Pd9In6Y2Ca3 in Imm2, No. 44 by ML-r2SCAN → Drude plasma energy (maximum over directions) 4.51 eV